ML estimates for real and hypothetical materials (not calculations)

Formula & Symmetry & Case & Functional & Ionization potential (IP) [eV] \\
\hline
MgPdF6 & R-3 & (01-12) surface, from the bulk band edges & ML-r²SCAN & 10.0 \\
Nb12Ga3ScO36 & Cm, no. 8 & (100) face, from the bulk band edges & ML-r²SCAN & 7.4 \\
chalcopyrite magnesium germanium arsenide & - & (001) face, from the bulk band edges & ML-r²SCAN & 5.3 \\
Tl3Fr3GeS5 & P-6m2, no. 187 & (10-11) face, from the bulk band edges & ML-HSE06 & 4.0 \\
BiLa3O6 & P2_1/c, no. 14 & (001) face, from the bulk band edges & ML-HSE06 & 4.4 \\
CaIn4O7 & C2/c & (110) surface, from the bulk band edges & ML-r²SCAN & 6.2 \\
RaGeO3 & Pnma, no. 62 & (001) face, from the bulk band edges & ML-r²SCAN & 5.5 \\
Ca3(PO4)2 & R-3m & (10-11) surface, from the bulk band edges & ML-HSE06 & 6.0 \\
SrV2O6 & C2/c & (001) surface, from the bulk band edges & ML-r²SCAN & 7.7 \\
MnIr2O4 & P42/mbc & (100) surface, from the bulk band edges & ML-r2SCAN+U & 4.9 \\
orthorhombic perovskite potassium calcium fluoride & - & (001) face, from the bulk band edges & ML-HSE06 & 9.1 \\
LuNbO4 (lutetium niobate) & C2/c, no. 15 & (11-1) face, from the bulk band edges & ML-HSE06 & 6.7 \\